Learned estimates of DFT results for materials that may not exist (not first-principles results)

We ran ML-r2SCAN+rVV10 on Ni3Sn4(001) on SnSe(100) (Pnma), fit 2 (remark: this method failed a lab check) and found that its work of separation is 0.8 J/m². We ran ML-r2SCAN+rVV10 on ThRh3(100) on WSe2(0001) (remark: this method failed a lab check) and found that its work of separation is 1.5 J/m². When BaNb4O6(001) on YSb(100) is calculated with ML-r2SCAN+rVV10 (remark: this method failed a lab check), the work of separation is 1.0 J/m². When Hf2N2S(0001) on ZnO(10-10) is calculated with ML-r2SCAN+rVV10 (remark: this method failed a lab check), the work of separation is 1.7 J/m². When InSb(100) on monoclinic HfZrO4(102) [ferroelectric hafnia (210)] is calculated with ML-r2SCAN+rVV10 (remark: this method failed a lab check), the work of separation is 0.7 J/m². We ran ML-r2SCAN+rVV10 on Sr2PdO3(001) on AgBr(100) (remark: this method failed a lab check) and found that its work of separation is 0.8 J/m². When orthorhombic BaTiO3(100) on IrAs3(110) is calculated with ML-r2SCAN+rVV10 (remark: this method failed a lab check), the work of separation is 1.1 J/m². When TiH2(101) on RbLaO2(0001) is calculated with ML-r2SCAN+rVV10 (remark: this method failed a lab check), the work of separation is 0.3 J/m². When LiI(100) on CuGaO2(11-20) is calculated with ML-r2SCAN+rVV10 (remark: this method failed a lab check), the work of separation is 0.7 J/m². When ZnAl2S4(100) on tetragonal ZrO2(001) is calculated with ML-r2SCAN+rVV10 (remark: this method failed a lab check), the work of separation is 1.0 J/m². When ZnO(11-20) on BaHfN2(001) is calculated with ML-r2SCAN+rVV10 (remark: this method failed a lab check), the work of separation is 1.9 J/m². When LaRu2(111) on GaAs(110) is calculated with ML-r2SCAN+rVV10 (remark: this method failed a lab check), the work of separation is 1.9 J/m². When CsF(100) on c-BN(110) is calculated with ML-r2SCAN+rVV10 (remark: this method failed a lab check), the work of separation is 0.4 J/m². When Pmmn RuB2(100) on P6/mmm MgB2(10-11), fit 4 is calculated with ML-r2SCAN+rVV10 (remark: this method failed a lab check), the work of separation is 3.3 J/m². We ran ML-r2SCAN+rVV10 on P63/mmc Os(0001) on Pm-3m ScAl3(111) (remark: this method failed a lab check) and found that its work of separation is 4.9 J/m². When Li(110) on Ba2ZnO3(001) is calculated with ML-r2SCAN+rVV10 (remark: this method failed a lab check), the work of separation is 0.9 J/m².